Tl$_{4}$C$_{2}$SeS (1 1 0) in I$\bar{4}$, from the bulk band edges by ML-r2SCAN => electron affinity χ 4.1 eV
Co5Fe4S4 in I4/mmm by ML-r2SCAN => reflectivity for light of wavelength 450 nm 51 %
I4/mmm Ca4Sb2O(001) on F-43m ZnS(100), fit 2 by ML-r2SCAN+rVV10 => closest atomic contact across the interface 2.7 Å
Ca(111) on MgO(110) (rock salt structure) by ML-r2SCAN+rVV10 (remark: this method failed a lab check) => adhesion work (no more than twice the surface energy of the metal) 1.2 J m-2
CsNdP$_{4}$O$_{12}$ in C2/c, at 300 K by ML-r2SCAN => four-phonon scattering as a percentage of all scattering of heat-carrying phonons 15
Hf$_{3}$Pt$_{2}$Si$_{3}$ in Cmcm by ML-r2SCAN => Im ε$_{inter}$ at ħω = 1 eV 24
NaW6Se8 in R-3 by ML-r2SCAN => ρ·λ 49 ×10⁻¹⁶ Ω m²
interface of In$_{0.3125}$Al$_{0.6875}$As$_{0.3125}$P$_{0.375}$Sb$_{0.3125}$ with Ge, (110) orientation, at the in-plane lattice constant of GaAs by ML-HSE06+SOC => predicted energy gap of the first layer 1.0 eV
BrAlSe2 in Ibam, (010) surface, from the bulk band edges by ML-r2SCAN+rVV10 => electron affinity χ 4.2 eV
Zr$_{4}$Nb$_{3}$Te$_{2}$I$_{3}$Br$_{2}$ in P$\bar{1}$ by ML-r2SCAN+SOC => conduction-band spin-splitting coefficient α 0.000 eV Å
Cr$_{5}$Si$_{10}$Ge$_{7}$Bi$_{28}$ in P$\bar{6}$m2, neutral Bi vacancy defect (VBi) by ML-r2SCAN => change in net spin moment caused by a single vacancy 0.01 Bohr magnetons
LiTlMn$_{2}$O$_{4}$ in R$\bar{3}$ by ML-r2SCAN+rVV10 => D$_{calc}$ 5.9 g/cm³
LiBa2PuO6 in Fm-3m by ML-r2SCAN+U shifted to the HSE06 gap => direct absorption onset at α = 10 μm⁻¹ 3.8 eV
amorphous As22Se78 by ML-r2SCAN+rVV10 (remark: a learned potential made the glass) => ⟨CN⟩ 2
BaSc2TeSe2S in Cmcm by ML-r2SCAN => Young modulus 80 GPa
Tl$_{4}$Zn$_{2}$In$_{2}$Rh in Cmmm by ML-r2SCAN => Fermi-level density of states 0.39 per eV per atom
Na$_{2}$CeYTe$_{4}$ in P2/m by ML-r2SCAN+rVV10 => mean atomic volume 32 Å^3/atom
Rh$_{3}$Ge in R$\bar{3}$c, neutral Ge vacancy defect (VGe), Ge-rich by ML-r2SCAN => unrelaxed formation energy E$_{f}$ 3.4 eV
ordered Cd$_{0.5}$Zn$_{0.5}$Te (1 1 0) in I$\bar{4}$2d by ML-r2SCAN+rVV10 => mean of the two principal surface stresses (tension positive) 0.3 N/m
amorphous Si72Al24Mg4 oxide by ML-r2SCAN+rVV10 (remark: a learned potential made the glass) => average bond length 1.67 Å
K$_{2}$MnP$_{2}$S$_{6}$ in P2$_{1}$/c by ML-r2SCAN+rVV10 => mean atomic volume 24 Å^3/atom
Nd2SnTe5 in Pbam by ML-r2SCAN => F$_{vib}$(298 K) -66 meV/atom
CsYMgCl₆ in No. 149 by ML-r2SCAN+rVV10 shifted to the HSE06 gap => η$_{max}$ of an ideal 0.5 μm thick solar cell (direct transitions only) 0 %
Pd(111) on top of C-terminated tungsten carbide-type MoC(0001) by ML-r2SCAN+rVV10 (remark: this method failed a lab check) => Young's contact angle 0 °
Rb₃UF₈ in No. 139 by ML-r2SCAN+U => splitting between the lowest CB and the next like-spin CB 0.0 eV
Bi$_{17}$O$_{32}$ in I$\bar{4}$m2 by ML-r2SCAN => D$_{calc}$ 9 g/cm³
BaSrPBr in R3m by ML-r2SCAN+rVV10 => energy separation between the two highest valence bands 0.00 eV
BaAs$_{2}$Te$_{2}$S$_{6}$ in P$\bar{1}$ by ML-r2SCAN+SOC => magnitude of the conduction-band spin splitting 0 meV
SnMnFe$_{4}$ in P$\bar{3}$m1 by ML-r2SCAN => Im ε$_{inter}$ at ħω = 2 eV 17
Sc$_{7}$TaW$_{12}$O$_{48}$ in P1 by ML-r2SCAN => electron effective mass m$_{n}$* (density of states) 2.6 m0
CaLa$_{2}$Rh$_{4}$Sn$_{3}$ in Pmmm by ML-r2SCAN => RMS Fermi velocity 3.4 ×10⁵ m/s
CrNi$_{3}$AsSeS$_{4}$ in Pmn2$_{1}$ by ML-r2SCAN => N(E$_{F}$) 0.29 per eV per atom